According to an ML model of a learned potential, amorphous Mg37Al34La17Si12 oxide has a mass per unit volume of 3.65 g/cc.

According to an ML model of a learned potential, amorphous Si19.2Ta7.6La6.3O66.9 has a mass per unit volume of 4.25 g/cc.

According to an ML model of a learned potential, amorphous Si24.6Al6Y4.6O64.9 has a mass per unit volume of 2.63 g/cc.

At the ML model of a learned potential level, amorphous gallium-arsenic-selenium (12 at.% Ga, 54 at.% As and 34 at.% Se) shows a mass per unit volume of 4.57 g/cc.

According to an ML model of a learned potential, amorphous Sc51Si39Ti10 oxynitride with 22% N has a mass per unit volume of 3.35 g/cc.

According to an ML model of a learned potential, amorphous Si25.7Sr15.7O41.6N17 has a mass per unit volume of 3.44 g/cc.

According to an ML model of a learned potential, amorphous Si33.4Y3.3O46.2N17.1 has a mass per unit volume of 2.75 g/cc.

According to an ML model of a learned potential, amorphous gallium-silicon-arsenic-sulfur (8 at.% Ga, 21 at.% Si, 24 at.% As and 47 at.% S) has a mass per unit volume of 2.62 g/cc.

According to an ML model of a learned potential, amorphous Sb64Ta36 oxide has a mass per unit volume of 5.27 g/cc.

According to an ML model of a learned potential, amorphous Si26.4La11.8O44.5N17.3 has a mass per unit volume of 3.98 g/cc.

At the ML model of a learned potential level, amorphous Si19.7Mg12.7Y6.2O61.4 shows a mass per unit volume of 3.05 g/cc.

According to an ML model of a learned potential, amorphous gallium-antimony-selenium (13 at.% Ga, 30 at.% Sb and 57 at.% Se) has a mass per unit volume of 5.14 g/cc.

According to an ML model of a learned potential, amorphous Si23.3La10Mg2.5O64.2 has a mass per unit volume of 3.55 g/cc.

At the ML model of a learned potential level, amorphous Si66Al19Hf9Y6 oxynitride with 19% N shows a mass per unit volume of 3.16 g/cc.

According to an ML model of a learned potential, amorphous arsenic-antimony-selenium (41 at.% As, 12 at.% Sb and 47 at.% Se) has a mass per unit volume of 4.54 g/cc.

At the ML model of a learned potential level, amorphous Si31.9Y1.8Al1.8O55.5N9 shows a mass per unit volume of 2.51 g/cc.

According to an ML model of a learned potential, amorphous Ta17.9Si12.4O69.7 has a mass per unit volume of 4.88 g/cc.

At the ML model of a learned potential level, amorphous Ti72Y14As14 oxide shows a mass per unit volume of 4.41 g/cc.

At the ML model of a learned potential level, amorphous Al46As41Ti13 oxide shows a mass per unit volume of 3.36 g/cc.

At the ML model of a learned potential level, amorphous Sb16Al7Te61S16 shows a mass per unit volume of 5.35 g/cc.

At the ML model of a learned potential level, amorphous arsenic-selenium-sulfur (16 at.% As, 56 at.% Se and 28 at.% S) shows a mass per unit volume of 3.58 g/cc.

According to an ML model of a learned potential, amorphous Si26.1Sc6.3La2.4O65.2 has a mass per unit volume of 2.70 g/cc.

At the ML model of a learned potential level, amorphous germanium-arsenic-tellurium-selenium (18 at.% Ge, 43 at.% As, 10 at.% Te and 29 at.% Se) shows a mass per unit volume of 4.54 g/cc.

According to an ML model of a learned potential, amorphous selenium-sulfur (77 at.% Se and 23 at.% S) has a mass per unit volume of 3.61 g/cc.